Neural-network predictions for known or invented materials (not first-principles results)

According to ML-r²SCAN+rVV10, C2/m Sr2Ru3O10(10-1) on P4/n SrBr2(001) (remark: this method failed a lab check) has an interfacial work of separation of 0.74 J/m2.
According to ML-r²SCAN+rVV10, a (100)-oriented surface of cubic LiPt₂PbSe₂ (space group F4̄3m, #216) has a workfunction of 4.59 eV.
According to ML-r²SCAN+rVV10, Rb4Nb2Ag2GeS11 (space group Fddd) has an electron effective mass of 4.1 m_e.
At the ML-r²SCAN+D3 level, melt-quenched amorphous As₁₄S₁₈Se₅₇Si₁₁ (remark: a learned potential made the glass) shows an estimated E_gap (excl. tail states) of 1.90 eV.
At the ML-r²SCAN+U+rVV10 and HSE06 level, monoclinic NaFeOF₂ (space group C2, #5) shows an ε(0) of 10.1.
At the ML-r²SCAN level, tetragonal BaAcNpN₄ (space group I4mm, #107) shows an estimated energy band gap of 0.46 eV.
According to ML-r²SCAN+rVV10, tetragonal KLiMgS₂ (space group I4̄m2, #119) has an electron effective mass of 0.35 m_e.
At the ML-r²SCAN level, Zr2Ge3Si (space group Cmmm) shows an average linear thermal expansion coefficient at 300 K of 10.8 ppm/°C.
At the ML-r²SCAN level, monoclinic La₃Y₅Zn₃Fe₃Co₃Rh₃ (space group P2/m, #10) shows a ΔH_f of -0.32 eV/atom.
At the ML-r²SCAN level, Mg in Cu at 900 K shows a free energy of grain boundary segregation of -0.44 eV.
At the ML-r²SCAN with HSE06 band edges level, a Se vacancy in orthorhombic Dy₂Se₃ (space group Pnma, #62) (remark: further charges may be stable; 4f levels left out) shows a charge-state transition level (+/0) referenced to the VBM of 1.03 eV.
According to ML-r²SCAN, orthorhombic CeGdO₂I₂ (space group Imma, #74) has an ε(0) of 13.5.
At the ML-r²SCAN level, a (112)-oriented surface of tetragonal Co₂NiIn (space group P4₂/mmc, #131) shows a workfunction of 4.44 eV.
At the ML-r²SCAN+rVV10 level, melt-quenched amorphous Hf₀.₂₈Zr₀.₂₉La₀.₂₈Si₀.₁₅O₁.₈₆ (remark: a learned potential made the glass) shows an elastic modulus of 108 GPa.
At the ML-r²SCAN level, hexagonal Sr₂Mg₁₂Hf₇ (space group P6̄, #174) shows an estimated energy band gap of 0.00 eV.
According to ML-r²SCAN+rVV10, a (110)-oriented surface of cubic Cd₂V₂O₇ (space group Fd3̄m, #227) has an E_vac − E_VBM of 6.51 eV.